Estimated by a model fitted to DFT

hexagonal La2O3, nearest-neighbour configuration of substitutional K on the La site and Ge occupying one La site / surrogate HSE06 (remark: shallow levels aren't counted) / transition level above valence band (-3/-5) 4.78 eV
wurtzite GaN [P63mc], complex of a Li atom occupying a Ga site and a Sb_Ga substitution / ML-HSE06 / binding energy evaluated at the valence band's top 0.59 eV